Values estimated by a neural network for materials that may not exist (not simulated directly).

## Sr3ZnIn9Pt2 [Pm]
ML-r2SCAN results
unscreened plasma frequency: 3.78 eV

## Sc3NbN4 [Pm-3m]
ML-r2SCAN results
unscreened plasma frequency: 5.65 eV